Rough figures, taken from calculations and perturbed at random

4H-silicon carbide, fluorine–titanium defect pair (FC–TiSi); approximate HSE06; acceptor level (−1/0) above E<sub>v</sub> 2.21 eV
beta-gallium oxide, nitrogen–titanium defect pair (NO–TiGa); approximate HSE06; donor level (0/+1) above E<sub>v</sub> 1.03 eV
monoclinic hafnium oxide (P2<sub>1</sub>/c, #14), nitrogen–sulfur defect pair (NO–SO); approximate HSE06 (remark: the host may rearrange around N_O–S_O(+3); a level of N_O–S_O may be missing); transition level (+1/+3) above E<sub>v</sub> 1.76 eV
hexagonal La2O3 (P-3m1), Ge on La's site next to Y on La's site; approximate HSE06 (remark: Ge_La–Y_La(-1) has rearranged away from the named sites; the host may rearrange around Ge_La–Y_La(-1)); transition level (−1/+1) above E<sub>v</sub> 3.46 eV
c-indium oxide, magnesium at the indium position (MgIn); approximate HSE06 (remark: the host may rearrange around Mg_In(+1)); donor level (0/+1) above E<sub>v</sub> 0.12 eV
wurtzite GaN (P63mc), Li on Ga's site next to S on N's site; approximate HSE06; acceptor level (−1/0) above E<sub>v</sub> 0.95 eV
diamond-cubic germanium, vacancy–lithium defect pair (V<sub>Ge</sub>–Li<sub>i</sub>); approximate HSE06 (remark: the atom fills the vacancy); acceptor level (−1/0) above E<sub>v</sub> 0.03 eV
3C-gallium phosphide, nitrogen–silicon defect pair (NP–SiGa); approximate HSE06; acceptor level (−1/0) above E<sub>v</sub> 1.71 eV